# Neural-network predictions for possibly hypothetical materials

According to ML-r2SCAN+rVV10 with HSE06 band edges, Sb(0001) on InTaO4(010) (wolframite structure) has a Schottky barrier height for electrons of 2.26 eV. According to ML-HSE06, CsBi3S5 (space group Pnma, orthorhombic) has an estimated energy gap of 2.03 eV. At the ML-r2SCAN level, the CeLi2Zn4(110) surface (space group P42/mnm, tetragonal) shows a COOH adsorption energy (r2SCAN) of -2.06 eV. At the ML-r2SCAN+rVV10 level, LiSbBr6 (space group C2/m, monoclinic) shows an average electron effective mass of 0.69 mₑ. At the ML-r2SCAN+U and HSE06 level, Mg6Nb4Ni3As2O24 (space group C2/m, monoclinic) shows a static dielectric constant κ of 14.3. At the ML-r2SCAN level, a-Hf0.66Mg0.2Al0.14O1.73 (remark: a learned potential made the glass) shows an ε_s of 16.5. According to ML-HSE06, Sr replacing Ag in Ag6Cr10O33 (space group P-1, triclinic) (remark: further charges may be stable) has an ε(+1/0) − E_v of 1.69 eV. According to ML-r2SCAN+rVV10, a-Nb0.52Ti0.26La0.22O2.15 (remark: a learned potential made the glass) has a material density of 4.86 g cm⁻³. At the ML-HSE06 level, Cs2ZrMo3O12 (space group R-3m, rhombohedral) shows an estimated energy gap of 3.81 eV. According to ML-r2SCAN+rVV10, Ir(111) bonded to BaO(001) (remark: this method failed a lab check) has a work of separation (WoS) of 1.04 J m⁻². At the ML model of a dielectric-dependent hybrid with spin–orbit coupling level, the SrxPb1−xHfO3 (x = 0.5)/PbHfO3 interface, (001) orientation, at the in-plane lattice constant of KNbO3 (remark: this method failed a lab check) shows a conduction-band edge of PbHfO3 above that of Sr0.5Pb0.5HfO3 of -0.90 eV. At the ML-r2SCAN level, a-Al0.56Ti0.44O1.72 (remark: a learned potential made the glass) shows an ε_s of 16.2. According to an ML model of a dielectric-dependent hybrid with spin–orbit coupling, the YxBi1−xInO3 (x = 0.5)/PbTiO3 interface, (001) orientation, at the in-plane lattice constant of Ba0.5Pb0.5TiO3 (remark: this method failed a lab check) has a conduction-band edge of PbTiO3 above that of Y0.5Bi0.5InO3 of -1.58 eV. At the ML-r2SCAN level, Ti3Pt/Ge(001) shows an interfacial energy γ of 0.22 J m⁻². At the ML-r2SCAN+rVV10 with HSE06 band edges level, P-3m1 SrMg2Sb2(0001) on Fm-3m SrS(100), fit 2 shows a valence-band edge of SrMg2Sb2 above that of SrS of 2.16 eV. According to ML-r2SCAN+rVV10, a dilute Ba solute on C's site in C (space group P63/mmc) has a heat of solution with respect to the pure elemental solute of 7.26 eV. According to ML-r2SCAN, MgRe2N4 (space group P63/mmc, hexagonal) has an estimated energy gap of 0.38 eV. At the ML-r2SCAN level, the MgMn2AlGe2(113) surface (space group P4mm, tetragonal) shows a r²SCAN adsorption energy of S of -1.89 eV. At the ML-r2SCAN+rVV10 level, a-Ge0.13Te0.48Se0.39 (remark: a learned potential made the glass) shows a Young's modulus (Y) of 16.7 GPa. According to ML-r2SCAN with HSE06 band edges, Ta3B4/AlGaN2(0001) (remark: this method failed a lab check) has a Schottky barrier height for electrons of 2.27 eV. At the ML-r2SCAN+rVV10 level, Ia-3 AgSbF6(100) on P2/c GdTaO4(001) (remark: this method failed a lab check) shows a work of interfacial separation of 0.79 J m⁻². At the ML-r2SCAN+rVV10 with HSE06 band edges level, N on S's site in SiSeS (space group P21/c) (remark: further charges may be stable) shows an ε(0/-1) − E_v of 1.06 eV. According to ML-r2SCAN+rVV10 with HSE06 band edges, a film of AlGaN2(010) [wurtzite (10-10)] on Ge(100) has a valence-band edge of AlGaN2 above that of Ge of -2.58 eV. According to ML-r2SCAN+rVV10, RbY3Hf2O9 (space group P21/m, monoclinic) has an estimated energy gap of 4.22 eV. According to ML-r2SCAN, BaAlO2(O2) (space group P1) has an average lattice thermal conductivity κ_L at room temperature without isotope scattering (Boltzmann transport equation, r2SCAN) of 1.91 W/mK. According to ML-r2SCAN, amorphous Co53Na37Te10 (remark: a learned potential made the glass) has an energy of formation of 0.07 eV atom⁻¹. At the ML-r2SCAN+rVV10 level, Bi(0001) bonded to Sr-terminated SrHfO3(010) (remark: this method failed a lab check) shows a work of separation (WoS) of 0.36 J m⁻². At the ML-r2SCAN with HSE06 band edges level, Ta2B on 3C-SiC(110) (remark: this method failed a lab check) shows a Schottky barrier height for electrons of 0.46 eV. According to ML-r2SCAN, amorphous As65Y18Sc17 oxynitride with 18% N (remark: a learned potential made the glass) has a ΔE_f of -2.22 eV atom⁻¹. At the ML-HSE06 level, N replacing O in Sr2In2O5 (space group C2/m, monoclinic) (remark: further charges may be stable) shows an ε(+1/0) − E_v of 0.52 eV. According to ML-r2SCAN, NaCa3Ga2FeO8 (space group Cmcm, orthorhombic) has an electronic contribution to the dielectric constant of 3.72. At the ML-r2SCAN level, KWSbO6 (space group R3, rhombohedral) (remark: without LO-TO splitting) shows a maximum zone-center phonon frequency (no LO-TO splitting) of 886 cm-1.